# Estimates from a network trained on simulations

LaVO4 (space group C2/m) | ML-HSE06 | static dielectric constant ε0 12.0
Ra₂MgO₆H₆ (space group P4̄m2, No. 115) | ML-r²SCAN+U and HSE06 | static dielectric constant ε0 12.4
AgFe₄B₉F₄₀ (space group P2₁, No. 4) | ML-r²SCAN+U and HSE06 | static dielectric constant ε0 4.78
C₈H₁₁N₃O₄Zn (space group P1̄, No. 2) | ML-r²SCAN | static dielectric constant ε0 4.30
BiLi₃O₄ (space group Pnma, No. 62) | ML-r²SCAN | static dielectric constant ε0 10.1
Zn₂P₂S₆ (space group R3̄, No. 148) | ML-r²SCAN and r²SCAN+rVV10 | static dielectric constant ε0 13.3
Sc₁₅GdO₂₄ (space group Pm, No. 6) | ML-r²SCAN | static dielectric constant ε0 19.8
GaAsO₄ (space group C222₁, No. 20) | ML-r²SCANh | static dielectric constant ε0 5.16
BiGa₄Cd₂AsO₁₁ (space group P31c, No. 159) | ML-r²SCAN | static dielectric constant ε0 15.9
Ba8Nb15SbO48 (space group Cm) | ML-r²SCAN | static dielectric constant ε0 46.7
BaSrTi2O6 (space group P4/mmm) | ML-r²SCAN | static dielectric constant ε0 157
RbGe₂S₃ (space group R3̄m, No. 166) | ML-r²SCAN | static dielectric constant ε0 9.1
Ag₂Te (space group Cmcm, No. 63) | ML-r²SCAN | static dielectric constant ε0 22.1
Ga₉Al₃Sb₈As₄ (space group P2₁2₁2, No. 18) | ML-r²SCAN | static dielectric constant ε0 14.6
CoAs2O6 (space group P-31m) | ML-PBEsol+U | static dielectric constant ε0 11.3
Cu₃V₁₂Pa₇Si₅O₄₃ (space group P1, No. 1) | ML-r²SCAN+U and HSE06 | static dielectric constant ε0 14.9